These calculated values have been blurred a little, so none is exact

At the approximate HSE level, a defect pair of a titanium dopant on a hafnium site and a vacant oxygen site in hafnia (Pca2_1) shows an E(2-/4-) - E_VBM of 5.45 eV.
According to approximate HSE, a defect pair of a nitrogen dopant on an oxygen site and a vacant aluminum site in α-aluminum oxide (remark: N_O–v_Al can rearrange into a lower defect) has an E(0/-) - E_VBM of 2.62 eV.